Calculated results with some random noise added

compound & space group & system & functional & remark & result \\
\hline
HfO2 & Pca21 & one Si atom in place of a host Hf atom adjacent to the Ta-on-Hf substitution & approximate HSE06 & the host may rearrange around Si_Hf–Ta_Hf(+3) & binding energy associated with Si_Hf(+1) + Ta_Hf(+1) + h⁺ → Si_Hf–Ta_Hf(+3) 0.31 eV \\
HfZrO4 & Pc & Sr at a site normally held by Hf and N occupying one O site side by side, an ordered alloy & approximate HSE06 & - & binding energy (positive if they attract) (between neutral defects) 2.21 eV \\